Estimated by a model fitted to DFT

estimated r2SCAN run on CoSi2 [Fm-3m], vacancy-mediated As diffusion, fluorite-type, on Co's site, paired with a vacancy of Co finished: energy barrier for diffusion (excluding formation) = 2.86 eV
ML-estimated r2SCAN run on MoS2, H(i), q = +1, bulk 2H finished: migration barrier = 0.55 eV
ML-r2SCAN run on LiTaO3, diffusing Sb interstitials carrying total charge +5, rhombohedral finished: rate-limiting migration barrier = 3.61 eV
estimated r2SCAN run on Cu2O [Pn-3m], Hf migration by the interstitial mechanism, cuprite, charge +4 finished: energy barrier for diffusion (excluding formation) = 1.19 eV
estimated r2SCAN run on zinc-blende ZnTe, +1 state of Fe_int finished: hopping barrier for long-range diffusion = 0.41 eV
ML-estimated r2SCAN run on BeO, -1 state of Br in interstitial configuration, wurtzite finished: migration barrier = 1.92 eV
ML-predicted HSE06 run on YF3 [Pnma], interstitial Ta diffusion, orthorhombic, charge +3 finished: activation energy for migration = 1.95 eV
surrogate r2SCAN run on InP [F-43m], vacancy-mediated chlorine diffusion, zinc-blende, on P's site, paired with a vacancy of P, charge +1 finished: migration energy = 2.19 eV
ML-r2SCAN run on bulk hexagonal BN, +3 state of Cr interstitial finished: migration barrier = 0.9 eV
surrogate r2SCAN run on SiC [P63mc], Mn(i) [+2], 4H finished: migration enthalpy = 2.78 eV
surrogate r2SCAN run on tetragonal ZrO2, interstitial Ga atom carrying total charge +1 finished: rate-limiting migration barrier = 1.57 eV
ML-estimated HSE06 run on Ge, Li_Ge bound to a nearest-neighbour Ge vacancy in charge state +1, diamond-cubic finished: migration barrier = 1.15 eV
estimated r2SCAN run on SnO2, +1 state of mobile interstitial Co, rutile finished: migration enthalpy = 0.57 eV
ML-HSE06 run on GaAs [F-43m], F on As moving with a neighbouring V_As with charge +3, zinc-blende finished: migration barrier = 2.45 eV
estimated HSE06 run on rutile GeO2, N_i^+3 finished: migration barrier = 1.31 eV
ML-estimated HSE06 run on bixbyite In2O3, H in interstitial configuration, q = -1 finished: migration energy = 1.42 eV